The numbers that follow are not calculations or measurements: all are machine-learned estimates of what the specified method would give. Some random noise has been added.

The minimum segregation energy (interface minus semiconductor interior, at the most favourable site) obtained with ML-r2SCAN for substitutional Mg on the Ge site at the buried interface of Bi-covered Ge(001) (remark: an idealized interface) is -1.4 eV.
Within the ML-HSE06 approximation, the binding energy for Cr occupying one W site in the first coordination shell of Pd substituting for W in ML WSe2 (remark: all defects neutral) takes the value 1.16 eV.
ML-r2SCAN predicts the relaxed separation work for NiAl(110)/Si-terminated Ti3SiC2(0001) (312 MAX type) with S at 7.8 atoms per nm² between film and substrate (remark: not checked against measurements) to be about 0.3 J m⁻².
We report the ML-r2SCAN segregation energy (dopant energy at the best interface site minus that inside the semiconductor) for Sb at a site normally held by Ge at the interface of Pd on Ge(001) (remark: an idealized interface) as about -1.2 eV.
The short answer is that the ML-HSE06 pair binding energy for neutral defects (> 0 is attractive) for arsenic on a lattice site complexed with palladium on a lattice site in diamond-cubic Ge is 1.6 eV.
If you need the relaxed work of separation (impurity left on the energetically preferred surface) for Ag(001) bonded to MoO2(100) (tugarinovite type) with 3/4 ML of C in between (remark: not checked against measurements), ML-r2SCAN gives 0.6 J m⁻².
For reference, the ML-HSE06 pair binding energy for neutral defects (positive if bound) for interstitial F next to interstitial Mn in diamond cubic Si (Fd-3m) is 1.0 eV.
At the ML-r2SCAN level, the dopant segregation energy (positive if the dopant prefers the semiconductor interior to every interface site) for Ti at an interstitial site where In0.9P0.1O1.6 meets Si(001) (remark: an idealized interface; a learned potential made the glass) is -2.2 eV.
The predicted binding energy (> 0 is attractive) for neutral pair from neutral constituents for interstitial Al next to interstitial Hf in diamond cubic Si (Fd-3m), using ML-HSE06, is 0.97 eV.
